HfCoSb (F-43m), at 300 kelvin by ML-r2SCAN -> lattice thermal conductivity without isotope scattering 23.7 W/(m K)